| Crystal | Symmetry | System | Functional | Remark | Result |
|---|---|---|---|---|---|
| K₂SO₄Cl₂ | #12 | - | ML-r2SCAN+rVV10 | - | estimated band gap 3.43 eV |
| K₂LiIr₂RhO₆ | #166 | missing rhodium atom | ML-HSE06 | further charges may be stable | (0/-) level relative to the valence band maximum 0.98 eV |